ML-r2SCAN+rVV10 predicts that orthorhombic Ta3V2CrS15 (space group Cmcm) (remark: without LO-TO splitting) has a highest optical phonon frequency at Γ of 504 1/cm. an ML model of the study of a defect (r2SCAN, against HSE06's band edges) predicts that Zn on Si's site in BeSiAsP (space group Cc) (remark: further charges may be stable) has a defect formation enthalpy at mid-gap E_F under the growth conditions most favourable to the defect of 0.9 eV. ML-r2SCAN meta-GGA gives a neutral W monovacancy in hexagonal WNiP (space group P-62m) (W-rich regime) an energy of formation of -0.4 eV. ML-r2SCAN+rVV10 with HSE06 band edges gives Fd-3m Ge (100) contacted by Fm-3m HfN (100) (remark: this method failed a lab check) an electron barrier height of 0.9 eV.